Estimated by a model fitted to DFT

| compound | theory | remark | work of separation [J/m²] |
|---|---|---|---|
| CoGe(001) on Ti2GaC(0001) | ML-r²SCAN+rVV10 | - | 4.34 |
| La10Si8O3(10-10) on ScRh3(111) | ML-r²SCAN+rVV10 | - | 3.24 |
| Sr2NI(0001) on CaF2(111) | ML-r²SCAN+rVV10 | - | 0.15 |
| P4/nmm LaCuOSe(100) on P-4m2 AlGaAs2(100) [zincblende (110)] | ML-r²SCAN+rVV10 | - | 0.68 |
| MoO3(100)/Mg(0001) interface | ML-r²SCAN+rVV10 | this method failed a lab check: a work of adhesion's change between two substrates | 3.06 |
| Ti-ended Ti5Si3(0001)/Ce(001) interface | ML-r²SCAN+rVV10 | this method has passed no lab check, and failed one on pairs that react | 2.71 |
| MnPd(101) on BaNb4O6(100) | ML-r²SCAN+rVV10 | - | 2.43 |
| YB2(10-11) on LuIr2(111) | ML-r²SCAN+rVV10 | - | 3.86 |
| Pd(100) on LiOH(001) | ML-r²SCAN+rVV10 | this method failed a lab check: work of separation | 0.54 |
| Ni3Se2(01-12) on tetragonal BaTiO3(210) | ML-r²SCAN+rVV10 | this method failed a lab check: work of separation | 0.54 |
| Cu2ZnSiTe4(110) on LaLuO3(100) | ML-r²SCAN+rVV10 | - | 0.85 |
| Sr2NI(11-20) on Bi2Te3(0001) | ML-r²SCAN+rVV10 | - | 0.37 |
| Nb5Si3(100) on Pt2B(0001) | ML-r²SCAN+rVV10 | - | 4.33 |
| Fm-3m TiC(100) on P63/mmc Be(10-10) | ML-r²SCAN+rVV10 | - | 2.65 |
| Pd(110) on CuAlSe2(110) | ML-r²SCAN+rVV10 | this method failed a lab check: work of separation | 2.1 |
| FeB(210) on RuGe(110) | ML-r²SCAN+rVV10 | this method failed a lab check: work of separation | 2.77 |
| HfW2(111) on Pt(110) | ML-r²SCAN+rVV10 | - | 6.28 |
| MoB(001) on Ta2Ni(211) | ML-r²SCAN+rVV10 | - | 5.44 |
| P21/c ZrO2(11-1) on C2/m HgCdO2(100) | ML-r²SCAN+rVV10 | - | 1.37 |
| NdPt2(100) on BaHI(001) | ML-r²SCAN+rVV10 | this method failed a lab check: work of separation | 0.65 |
| Ni2B(110) on Mo3Si(111) | ML-r²SCAN+rVV10 | - | 5.65 |
| VIr3(110) on TiW(110) [bcc (110)] | ML-r²SCAN+rVV10 | - | 5.77 |
| Fm-3m Ag(100) on Im-3m Ir3Ge7(100) | ML-r²SCAN+rVV10 | - | 1.91 |
| Cmmm Ta5B6(010) on P6/mmm NbB2(10-11) | ML-r²SCAN+rVV10 | - | 4.21 |
| LaSe(100) on PtGe(011) | ML-r²SCAN+rVV10 | - | 1.87 |
| BaHCl(001) on B2O3(01-11) | ML-r²SCAN+rVV10 | - | 0.4 |
| HfMo2(110) on Y2C(10-14) | ML-r²SCAN+rVV10 | - | 2.9 |
| Ni(111) on NdMg2(100) | ML-r²SCAN+rVV10 | - | 3.08 |
| LiGaO2(100)/Ba(110) interface | ML-r²SCAN+rVV10 | this method failed a lab check: a work of adhesion's change between two substrates | 2.27 |
| Pm-3m TbHg(110) on R-3c NaNO3(10-11) | ML-r²SCAN+rVV10 | this method failed a lab check: work of separation | 1.37 |
| PbI2(0001) on Mg3Sb2(10-11) | ML-r²SCAN+rVV10 | - | 0.26 |
| I4/mmm ZrH2(101) on Pm-3m NiAl(110) | ML-r²SCAN+rVV10 | - | 2.46 |